junction between Cd$_{0.1875}$Mg$_{0.8125}$Se and In$_{0.25}$Al$_{0.25}$Ga$_{0.5}$As$_{0.6875}$Sb$_{0.3125}$, (001) orientation, at the in-plane lattice constant of InP / ML-HSE06 with spin–orbit coupling (remark: this method failed a lab check) / valence band lineup (Cd$_{0.1875}$Mg$_{0.8125}$Se measured from In$_{0.25}$Al$_{0.25}$Ga$_{0.5}$As$_{0.6875}$Sb$_{0.3125}$) -1.82 eV
R-3c Al2O3(0001) on I4/mmm Nd2O2Te(101) / ML-r2SCAN+rVV10 with HSE06 band edges (remark: 4f levels left out) / valence band lineup (Al$_2$O$_3$ measured from Nd$_2$O$_2$Te) -3.42 eV
tetragonal TiAl(110) contact on tetragonal ZnSnSb$_2$(100) / ML-r2SCAN+rVV10 with HSE06 band edges (remark: this method failed a lab check) / Schottky barrier Φ$_n$ 0.37 eV
NbAu2 on InAlAs2(001) / ML-r²SCAN / interfacial energy 1.00 J m-2
Ti (P6$_3$/mmc, No. 194), isolated Sb solute atom / ML-r²SCAN / solution energy relative to the elemental solute -1.33 eV
CaLa5Si4Tc2Ge2 (Imma), (211) surface / ML-r²SCAN / surface energy σ 1.08 J m-2
strontium platinum oxide (SrPt$_2$O$_4$) (R3, No. 146) / ML-r²SCAN / ΔH$_f$ -1.27 eV atom⁻¹
Mg2SbN3 (Cmc21), temperature: 300 / ML-r²SCAN / direction-averaged phonon thermal conductivity of the isotopically pure crystal at room temperature from the Boltzmann transport equation with r2SCAN 44 W/(m K)
CaBiTe2Br (C2/m) / ML-r²SCAN / shear elastic modulus 11.8 GPa
Nb(110) in contact with CaSnO$_3$(001) / ML-r2SCAN+rVV10 with HSE06 band edges / Schottky barrier Φ$_n$ 0.11 eV
junction between In$_{0.5}$Ga$_{0.5}$P and Al$_{0.375}$Ga$_{0.625}$As, (001) orientation, at the in-plane lattice constant of GaAs / ML-HSE06 with spin–orbit coupling (remark: this method failed a lab check) / valence band lineup (In$_{0.5}$Ga$_{0.5}$P measured from Al$_{0.375}$Ga$_{0.625}$As) -0.27 eV
ML MoSe$_2$ contacted by 1T-TaSe$_2$ / ML-r2SCAN+rVV10 with HSE06 band edges (remark: this method failed a lab check) / Schottky barrier Φ$_n$ 1.13 eV
amorphous Ge40Te35Sb25 / ML-r2SCAN+rVV10 (remark: a learned potential made the glass) / density ρ 5.68 g/cm^3
HfN on AlSb(110) / ML-r²SCAN / interfacial energy 1.13 J m-2
C$_{13}$H$_{20}$BrNO$_4$ (P-1, No. 2) / ML-HSE / predicted E$_g$ 4.61 eV
cesium strontium plutonium oxide (Cs$_2$SrPu$_2$O$_7$) (I4/mmm, No. 139) / ML-r²SCAN / compression modulus 75 GPa
Ba$_3$O$_9$Sb$_2$Zn (P-3m1, No. 164), La substituting for Ba, in the growth regime where the defect forms most readily / ML-r2SCAN with HSE06 band edges (remark: further charges may be stable) / midgap formation energy -1.22 eV
magnesium tungsten oxide (MgWO$_3$) (P-1, No. 2) / ML-r²SCAN (remark: without LO-TO splitting) / highest phonon wavenumber at q = 0 (without LO–TO splitting) 738 cm^-1
GeN$_3$Re$_3$Sn (Pmm2, No. 25) / ML-r²SCAN / ΔH$_f$ -0.06 eV atom⁻¹
cubic PrCd(110) contact on orthorhombic La$_2$TiO$_5$(100) / ML-r2SCAN+rVV10 with HSE06 band edges (remark: this method failed a lab check; 4f levels left out) / Schottky barrier Φ$_n$ 0.64 eV
Ga4TeSe3 (P63mc) / ML-GW (G₀W₀@r2SCAN) / predicted E$_g$ 1.78 eV
copper indium tin sulfide (Cu$_7$In$_8$SnS$_{16}$) (I-4, No. 82) / ML-r²SCAN / ΔH$_f$ -0.57 eV atom⁻¹
a-SiO$_2$–Al$_2$O$_3$–La$_2$O$_3$ (62.1 mol% SiO$_2$, 28.3 mol% Al$_2$O$_3$, 9.7 mol% La$_2$O$_3$) / ML-r²SCAN (remark: a learned potential made the glass) / form. energy -3.12 eV atom⁻¹
K6Zr2O7 (P-1) / ML-r2SCAN+rVV10 / predicted E$_g$ 3.53 eV